# Predictions of a model fitted to DFT for known or invented materials (not first-principles results)

Compound; Method; Remark; n-type SBH [eV]
BeTe (110)/Ag3Sb interface; ML-r2SCAN with HSE06 band edges; this method failed a lab check; 1.93